Task: estimate the ML-r2SCAN+SOC result for AlSbTeS2 in Cmc21.
Answer: conduction-band spin splitting 43 meV